Surrogate-model predictions for materials that may not exist (not calculations):

When SnRbAs (space group P6_3mc) is calculated with ML-r2SCAN+rVV10, the m_h* is 0.36 m_0.
We ran ML-DFT-r2SCAN on Cu3V6Sr2Ba4O24 (space group P-1) and found that its m_h* is 22.4 m_0.